Crystal & Method & ΦBn [eV] \\
\hline
CuZn(110)–Na2O(111) (antifluorite type) interface & ML-r2SCAN+rVV10 with HSE06 band edges & 2.6 \\
V(110)–Si-terminated La2SiO5(010) (X1 oxyorthosilicate type) interface & ML-r2SCAN+rVV10 with HSE06 band edges & 1.7 \\
Mo(110) on MgGa2O4(001) (spinel structure) & ML-r2SCAN+rVV10 with HSE06 band edges & 1.1 \\
Au(001)–Li2SiO3(100) (lithium metasilicate type) interface & ML-r2SCAN+rVV10 with HSE06 band edges & 4.3 \\
Pd(111) on LaOCl(001) (matlockite structure) & ML-r2SCAN+rVV10 with HSE06 band edges & 2.2 \\
Rh(111)–YTaO4(010) (M′-fergusonite type) interface & ML-r2SCAN+rVV10 with HSE06 band edges & 1.5 \\
Pd(001)–GeO2(100) (rutile structure) interface & ML-r2SCAN+rVV10 with HSE06 band edges & 0.0 \\
K(110) on AlF3(10−10) (rhombohedral trifluoride structure) & ML-r2SCAN+rVV10 with HSE06 band edges & 1.7 \\